Estimates, from a fitted model

Columns: ML-estimated heat of formation [eV per atom]; ML-estimated Debye temperature [K]; ML-estimated bulk modulus [GPa]; ML-estimated melting temperature [K]; ML-estimated hardness [GPa]
BaLa₂S₂F₄ | -3.65 333 80 1755 3.50
SrH₄(IO)₂ | -1.37 187 20.6 652 0.96
NaZnN | -0.23 461 80 1212 5.2
Cs₃Cu₂F₇ (Ccce) | -2.47 199 26.7 891 1.69
Cs₂KS₂ (I4/mmm) | -1.18 146 17.8 931 0.66
Li3LaN2 (P42/mnm) | -0.84 477 73 1302 5.8
Sn₀.₉Y₀.₁O₁.₉₂₅ (Fm3̄m) | -2.14 509 205 2047 12.5
TiMn₃ | -0.23 439 121 1566 7.2